ML-HSE06 + SOC gives GaN/In0.25Al0.0625Ga0.6875N on GaN(0001) (remark: this method failed a lab check) an electron barrier from the first layer into the second of -0.60 eV.